Rough figures, taken from calculations and perturbed at random

When tungsten on the hafnium site beside substitutional lutetium on the hafnium sublattice in monoclinic HfO2 is calculated with approximate HSE06 (remark: some electrons of W_Hf(-3) may be the host's own), the binding energy with the Fermi level at the conduction band's bottom is -0.8 eV.
When Na(i)(+1) in α-Al2O3 is calculated with approximate r2SCAN, the migration energy (within the (0 0 1) plane) is 3.04 eV.
When a nearest-neighbor pair of substitutional P on the Si sublattice and P on the C site in 4H-SiC is calculated with approximate HSE06, the binding energy (positive if they attract) (P_C(+1) + P_Si(+1) → P_C–P_Si(+2)) is -0.37 eV.